README: all listed values are machine-learned estimates of what the stated method would give and should not be cited as calculations or measurements. Some random noise has been added.

ML-estimated hybrid DFT (HSE06) pairing energy (isolated defects minus complex) for neutral defects for Ca on Si's site next to Ru on Si's site in diamond cubic Si (Fd-3m): about 1.5 eV.
At the ML-estimated hybrid DFT (HSE06) level, the binding energy (positive if they attract) (between neutral defects) for the complex formed by the Na interstitial and the Na interstitial in Si-I is about 0.9 eV.
For interstitial C next to interstitial Cu in diamond-cubic Ge (Fd-3m), the ML-estimated hybrid DFT (HSE06) binding energy of the complex (energy released on pairing) for neutral pair from neutral constituents is about 1.3 eV.
The E<sub>b</sub> (> 0 is attractive) for neutral defects obtained with ML-estimated hybrid DFT (HSE06) for a defect pair of a Se-for-Si substitution and the Ag interstitial in zinc-blende Si<sub>0.5</sub>Ge<sub>0.5</sub> (long-range-ordered alloy) is about 0.48 eV.
Next is a single oxygen interstitial at the boundary between Si(001) and a film of a-HfSiO4 (remark: an idealized interface; a learned potential made the glass), where ML-estimated DFT (r2SCAN) puts the interfacial dopant segregation energy at -1.4 eV.
Result for the Be_Si substitutional defect sitting between the a-Al0.9Mg0.1O1.45 film and the SiGe(001) surface (remark: an idealized interface; a learned potential made the glass), ML-estimated DFT (r2SCAN) level, segregation energy (energy change on moving the dopant from inside the semiconductor to its most stable interface site): -1.1 eV.
With exchange and correlation described by ML-estimated hybrid DFT (HSE06), the binding energy (energy released when two neutral defects form a neutral pair) for one platinum atom adsorbed on the sheet with the B_Mo substitutional defect as its nearest neighbour in 1L-MoSe2 is 4.45 eV.
For the interface between Zn(0001) and corundum-type Al2O3(0001) containing an amount of chlorine equivalent to 2/3 ML (remark: this method failed a lab check: a work of adhesion's change between two substrates), the ML-estimated r2SCAN+rVV10 work of separation after relaxation is 0.65 J m⁻².
The short answer is that the ML-estimated hybrid DFT (HSE06) pairing energy (energy released on pairing) for neutral defects for Sn on Si's site next to interstitial Fe in α-quartz SiO2 (P3221) is 1.0 eV.
For indium on the Si sublattice located at the Si(111)/Yb3Ge5 boundary (remark: an idealized interface), ML-estimated DFT (r2SCAN) gives the segregation energy (final minus initial energy as the dopant leaves the semiconductor interior for the best interface site) as -0.98 eV.
The ML-estimated hybrid DFT (HSE06) data give the binding energy for neutral defects (energy released on pairing) for Bi on Ge's site next to S on Ge's site in zinc-blende SiGe (F-43m, an ordered alloy) as about 0.36 eV.
